# Surrogate-model predictions (not calculations)

We ran ML-r²SCAN on Au₂Ag₇F₅ (No. 180) and found that its predicted energy gap is 0.00 eV.